Machine-learning estimates for materials that may not exist (not first-principles results)

- a-Cu–Fe–B (36 at.% Cu, 21 at.% Fe and 43 at.% B): ML-r2SCAN (remark: a learned potential made the glass) density 7.05 g/cm³
- amorphous Co70B11Ta10Fe9: ML-r2SCAN (remark: a learned potential made the glass) density 9.87 g/cm³
- a-La₀.₇₂Nb₀.₁₉Hf₀.₀₉Ox: ML-r2SCAN+rVV10 (remark: a learned potential made the glass) density 6.28 g/cm³
- amorphous yttrium bismuth oxide (Bi/(Y+Bi) = 0.34): ML-r2SCAN+rVV10 (remark: a learned potential made the glass) density 6.46 g/cm³
- a-Ag–Al–Te (31 at.% Ag, 8 at.% Al and 61 at.% Te): ML-r2SCAN+rVV10 (remark: a learned potential made the glass) density 6.62 g/cm³
- amorphous Ge40Ga17Te33S10: ML-r2SCAN+rVV10 (remark: a learned potential made the glass) density 5.14 g/cm³
- a-Ta₀.₅₉La₀.₂₅Al₀.₁₆Ox: ML-r2SCAN+rVV10 (remark: a learned potential made the glass) density 6.97 g/cm³
- Co–Hf–B metallic glass (72 at.% Co, 15 at.% Hf and 13 at.% B): ML-r2SCAN (remark: a learned potential made the glass) density 10.14 g/cm³
- a-Si–Te–S (28 at.% Si, 23 at.% Te and 49 at.% S): ML-r2SCAN+rVV10 (remark: a learned potential made the glass) density 2.81 g/cm³
- a-Si₀.₄₄La₀.₂₆Sn₀.₂₁Zn₀.₀₉Ox: ML-r2SCAN+rVV10 (remark: a learned potential made the glass) density 4.67 g/cm³
- a-NbTaSrOx (Nb:Ta:Sr = 79:12:9): ML-r2SCAN+rVV10 (remark: a learned potential made the glass) density 4.66 g/cm³
- Ga–Cu metallic glass (76 at.% Ga and 24 at.% Cu): ML-r2SCAN (remark: a learned potential made the glass) density 6.49 g/cm³
- amorphous Zr65La30B5 oxide: ML-r2SCAN+rVV10 (remark: a learned potential made the glass) density 5.64 g/cm³
- a-Bi–Se (41 at.% Bi and 59 at.% Se): ML-r2SCAN+rVV10 (remark: a learned potential made the glass) density 6.56 g/cm³
- a-Ba₀.₅₉Si₀.₂₃Hf₀.₁₈Ox: ML-r2SCAN+rVV10 (remark: a learned potential made the glass) density 5.56 g/cm³
- amorphous germanium zirconium oxide (Zr/(Ge+Zr) = 0.24): ML-r2SCAN+rVV10 (remark: a learned potential made the glass) density 4.15 g/cm³
- amorphous Co70Nb23Al7: ML-r2SCAN (remark: a learned potential made the glass) density 8.49 g/cm³
- a-Zn₀.₇₄Ga₀.₁₃Na₀.₁₃Ox: ML-r2SCAN+rVV10 (remark: a learned potential made the glass) density 5.10 g/cm³
- Fe–Al–Zr metallic glass (48 at.% Fe, 36 at.% Al and 16 at.% Zr): ML-r2SCAN (remark: a learned potential made the glass) density 5.73 g/cm³
- a-Te₀.₃₈Hf₀.₃₃Na₀.₂₉Ox: ML-r2SCAN+rVV10 (remark: a learned potential made the glass) density 6.08 g/cm³
- a-Sn–Ge–Se (41 at.% Sn, 26 at.% Ge and 33 at.% Se): ML-r2SCAN+rVV10 (remark: a learned potential made the glass) density 5.50 g/cm³
- a-Zr–Ge–Te–Se (16 at.% Zr, 41 at.% Ge, 19 at.% Te and 24 at.% Se): ML-r2SCAN+rVV10 (remark: a learned potential made the glass) density 5.25 g/cm³
- a-Zr₀.₅₄La₀.₂₈Hf₀.₁₈Ox: ML-r2SCAN+rVV10 (remark: a learned potential made the glass) density 6.40 g/cm³
- a-Al–Sb–Se–S (35 at.% Al, 6 at.% Sb, 11 at.% Se and 48 at.% S): ML-r2SCAN+rVV10 (remark: a learned potential made the glass) density 3.02 g/cm³
- amorphous zirconium hafnium titanium oxide (Hf/(Zr+Hf+Ti) = 0.31, Ti/(Zr+Hf+Ti) = 0.12): ML-r2SCAN+rVV10 (remark: a learned potential made the glass) density 6.60 g/cm³
- amorphous Ge39Sb13Se48: ML-r2SCAN+rVV10 (remark: a learned potential made the glass) density 4.94 g/cm³
- Co–B–P metallic glass (76 at.% Co, 13 at.% B and 11 at.% P): ML-r2SCAN (remark: a learned potential made the glass) density 8.11 g/cm³
- amorphous Al67Ga14Te13P6 oxide: ML-r2SCAN+rVV10 (remark: a learned potential made the glass) density 3.82 g/cm³
- a-Si-Y-O-N (cation ratio Si:Y = 70:30, N/(N+O) = 0.52): ML-r2SCAN+rVV10 (remark: a learned potential made the glass) density 3.66 g/cm³
- a-As–Sb–Te–Se (19 at.% As, 5 at.% Sb, 4 at.% Te and 72 at.% Se): ML-r2SCAN+rVV10 (remark: a learned potential made the glass) density 4.53 g/cm³
- a-Al-La-O-N (cation ratio Al:La = 62:38, N/(N+O) = 0.43): ML-r2SCAN+rVV10 (remark: a learned potential made the glass) density 4.69 g/cm³
- amorphous Al83Y10B7 oxide: ML-r2SCAN+rVV10 (remark: a learned potential made the glass) density 3.34 g/cm³